{"compound": "Y4O(VO3)(OH)9", "space_group": "P2_1", "method": "ML-DFT-HSE06", "estimated band gap E_g [eV]": 4.90}
{"compound": "single-layer PbI2/HfSiS interface", "method": "ML-r2SCAN+rVV10", "rigid work of separation [J/m2]": 0.23}
{"compound": "Mo2ZrSe6", "space_group": "P2_1/c", "method": "ML-DFT-r2SCAN", "ΔH_f [eV per atom]": -0.96}
{"compound": "Pt(111) on NaCl(001) (rock salt structure)", "method": "ML-r2SCAN+rVV10 with HSE06 band edges", "n-type SBH [eV]": 3.78}
{"compound": "Ca6TiO8", "space_group": "Fm-3m", "system": "Nb replacing Ti", "method": "ML-DD-RSH-CAM", "remark": "further charges may be stable", "(+/0) CTL above the VBM [eV]": 5.37}
{"compound": "amorphous Si63Zr30Mg7 oxide", "method": "ML-r2SCAN with HSE06's shift", "remark": "a learned potential made the glass; this method failed a lab check", "estimated Tauc gap [eV]": 5.81}
{"compound": "CaCdTe2", "space_group": "I-42d", "system": "(1 0 0) slab", "method": "ML-r2SCAN+rVV10", "VBM depth below vacuum [eV]": 5.75}
{"compound": "PdZrSe6", "space_group": "Cmmm", "method": "ML-r2SCAN+rVV10", "plasma energy [eV]": 2.77}